Estimates, from a fitted model

ML-estimated band gap [electronvolts]:
Ba2NiSO6, 3.94
Yb2ZnS4, 2.57
K4In4Si19, 1.00
EuAg2Si0.9Sn0.1S4, 2.23
Li2HgPbS4, 1.84
Ta3O4, 0.19
Mo2C19O9F10, 2.41
Ca5Nd14O26, 4.81